A fitted model's guesses for materials that may not exist

| compound | symmetry | theory | transport spin polarization Pt [%] |
|---|---|---|---|
| Mn₃Sn₂Te₂ | No. 166 | ML-r2SCAN | 34 |
| GdHfGe | I4/mmm | ML-r2SCAN | 31 |
| La2Rh3CoAs4 | P63/m | ML-r2SCAN | 18 |
| Ba₃IrNiO₉Ru | No. 164 | ML-r2SCAN+U | 100 |
| Au₂P₆PuSr₃ | No. 12 | ML-r2SCAN+rVV10 | -4 |
| Ga₅Mn₂Nb | No. 139 | ML-r2SCAN | -7 |
| Cu₉Ge₂Sn | No. 123 | ML-r2SCAN | 22 |
| Na3TaMnRh2O10 | P3 | ML-r2SCAN | 98 |
| Co₈HfMnTi₂ | No. 160 | ML-r2SCAN | 32 |
| Ni5PdAl2 | Pbam | ML-r2SCAN | 12 |
| BaCuMgSr₂ | No. 123 | ML-r2SCAN | -4 |
| Nb₅S₆Te₁₂V₄ | No. 148 | ML-r2SCAN+rVV10 | -10 |